{"formula": "hexagonal ScB₂ (101̄1)/tetragonal BAsO₄ (100) interface", "xc": "ML-r²SCAN+rVV10", "remark": "this method failed a lab check", "work per unit area to separate the interface into two free surfaces [J/m2]": 2.36}